Estimates, from a fitted model

Columns: ML-estimated energy gap [eV]; ML-estimated heat of formation [eV/atom]
Pb<sub>2</sub>O<sub>5</sub>Se<sub>0.95</sub>Mn<sub>0.05</sub>: 3.39 -1.15
Rh<sub>2</sub>BaO<sub>4</sub>: 1.76 -1.65
B<sub>0.9</sub>Ga<sub>0.1</sub>As (No. 216): 1.80 -0.14
Y4ZnSiAg2S10: 2.57 -1.61
S<sub>0.93</sub>Te<sub>0.07</sub>: 2.34 -0.01
Ga<sub>3</sub>Ca<sub>3</sub>N<sub>5</sub>: 2.87 -0.89
NbRbS<sub>2</sub>O<sub>7</sub>: 3.77 -1.98
ErCs<sub>2</sub>O<sub>5</sub>: 3.97 -1.91